Estimates, from a fitted model

Columns: ML-estimated Debye characteristic temperature [K]; ML-estimated atomic volume [Å³]; ML-estimated shear modulus [GPa]; ML-estimated bulk modulus [GPa]
GdCd2Br2C: 170 24.4 17 38
FeZr14H10S7Br4O2: 340 15.42 49 80
Ag(Mo3O4)2: 370 11.80 55 160
SrP6O10: 320 15.15 17 27
SrGa0.59Al0.41Ge: 280 25.0 36 50
LaRu: 180 23.2 24 80
YSr0.58Pb0.42NiO4: 400 12.46 67 140
RbAs2Ru2: 220 22.3 27 45
Sc8Ce7Fe0.5Zn9.5: 230 23.5 26 53
ZrSe1.8S0.2: 220 24.8 24 37
KAg2: 170 25.4 13 36
Ir0.1Te0.9: 160 30.6 19 31
NdAl0.39Si1.61: 360 21.1 47 80
HfPd2Mn: 240 16.27 43 150
Na4Eu2SGe4O16 (P-1): 360 13.82 30 70
Nb0.8CoGe0.9O0.1: 430 13.75 100 210
CuEuPb: 200 25.1 29 46
Cd2Si: 270 21.9 33 63
LuCd2Ge: 240 21.3 37 73
HfNbPFeTi: 390 15.46 90 180
La4InAsS9: 270 24.2 27 55
MnBe2FeSi2: 700 10.44 120 160
Re3Sn7: 260 20.8 52 120
Sr2Re3O7: 380 12.90 67 160